AgTiVO5 [C2/m, No. 12]; ML-DFT-r2SCAN; average electron effective mass 1.60 m₀
Sr2TeS [R-3m]; ML-r²SCAN+rVV10; average electron effective mass 0.40 m₀